Learned estimates of DFT results for real and hypothetical materials.

| Formula | Method | Remark | Young's modulus [GPa] |
|---|---|---|---|
| amorphous La54Y24Al22 oxynitride with 27% N | ML-r2SCAN+rVV10 | a learned potential made the glass | 87 |